rhombohedral YLaPd4Zn2 in R-3m, no. 166
functional: ML-r2SCAN
bulk elastic modulus: 93 GPa

MgInAlS4 in P2/m
functional: ML-r2SCAN+rVV10
hole effective mass mh*: 1.41 m₀